Mg4Se3S in No. 31, F_S defect; ML-hybrid DFT (HSE06) (remark: further charges may be stable); acceptor level (−1/0) above Ev: 3.3 eV
Mg2Cd2SSe3 in No. 5, Cu_Mg defect; ML-DD-RSH-CAM (remark: further charges may be stable); acceptor level (−1/0) above Ev: 2.0 eV